Machine-learning estimates for known or invented materials.

ML-r²SCAN run on ZnTe(001) with a PtSn overlayer finished: interface energy = 0.89 J/m²
ML-r²SCAN run on ScSi on In2AsP(001) finished: interface energy = -0.32 J/m²
ML-r²SCAN run on N-terminated diamond(110) with a Mo2N overlayer finished: interface energy = 4.73 J/m²
ML-r²SCAN run on Ge(110) with a Ta2B overlayer finished: interface energy = 1.31 J/m²
ML-r²SCAN run on β-Ga2O3(100) with a ScNi overlayer finished: interface energy = -4.29 J/m²
ML-r²SCAN run on BP(110) with a FeNi overlayer finished: interface energy = 2.49 J/m²
ML-r²SCAN run on diamond(100) with an ErS overlayer finished: interface energy = 3.84 J/m²
ML-r²SCAN run on LaB6 on AlAs(001) finished: interface energy = 1.29 J/m²
ML-r²SCAN run on AlSb(001) with a Ti2Ga overlayer finished: interface energy = 0.76 J/m²
ML-r²SCAN run on AuCu on F-terminated diamond(001) finished: interface energy = -3.26 J/m²
ML-r²SCAN run on SiGe(100) with a V2AlC overlayer finished: interface energy = 0.82 J/m²
ML-r²SCAN run on CdSe(0001) with a Cu3Se2 overlayer finished: interface energy = 0.33 J/m²
ML-r²SCAN run on ZnSe(001) with a Ni2Ga3 overlayer finished: interface energy = 1.13 J/m²
ML-r²SCAN run on TiNi on CdS(0001) finished: interface energy = -0.79 J/m²
ML-r²SCAN run on AlAs(001) with a V3Pd overlayer finished: interface energy = 0.82 J/m²
ML-r²SCAN run on GaN(10-10) with an Au3Zn overlayer finished: interface energy = 1.14 J/m²
ML-r²SCAN run on ZnS(001) with an Yb3Si5 overlayer finished: interface energy = -0.47 J/m²
ML-r²SCAN run on AlN(10-10) with a NbAl3 overlayer finished: interface energy = 2.34 J/m²
ML-r²SCAN run on 4H-SiC(0001) with a CuS2 overlayer finished: interface energy = 0.83 J/m²
ML-r²SCAN run on β-Ga2O3(001) with a Ti2AlC overlayer finished: interface energy = -3.03 J/m²
ML-r²SCAN run on GaN(000-1) with an YGa overlayer finished: interface energy = 0.74 J/m²
ML-r²SCAN run on F-terminated diamond(110) with a NiSi2 overlayer finished: interface energy = -3.60 J/m²
ML-r²SCAN run on YH2 on BAs(001) finished: interface energy = -0.07 J/m²
ML-r²SCAN run on 6H-SiC(000-1) with a PdGa5 overlayer finished: interface energy = 1.36 J/m²